Machine-learning estimates, not calculations

rhombohedral LaAlO₃ in No. 167, O-site vacancy neighboring a vanadium interstitial defect / estimated HSE06 (remark: shallow levels aren't counted) / (+6/+5) CTL below the CBM 4.75 eV
rock-salt MgO, As substituting for Mg next to Se at an O site / ML-HSE06 / fixed-charge binding energy (q = -2) 1.15 eV
C in Fd-3m, nearest-neighbor pair of a F interstitial and Sn on the C site / ML-predicted HSE06 (remark: shallow levels aren't counted) / thermodynamic 0/-1 level above the valence band 1 eV
cubic Y2O3 in Ia-3, complex of zinc substituting for yttrium and an oxygen atom at an interstitial site / ML-predicted HSE06 (remark: shallow levels aren't counted) / +2/+1 level below the conduction band minimum 5.12 eV